# Learned estimates of DFT results for possibly hypothetical materials

According to an ML model of the study of a defect (r2SCAN, against HSE06's band edges), interstitial H in barium zinc oxide Ba₂ZnO₃ (C2/c, monoclinic) (remark: further charges may be stable) has a ΔE_f of the defect at midgap under optimal growth conditions for its formation of 0.88 eV.